Output of a DFT surrogate for materials that may not exist.

O₁₀PoSi₂Ti₂ (Cmc2₁, orthorhombic), Liᵢ by an ML model of the study of a defect (r2SCAN, against HSE06's band edges, with one trapped carrier's self-interaction removed) (remark: further charges may be stable) => defect's formation energy in mid-gap, under the growth that favours it 0.28 eV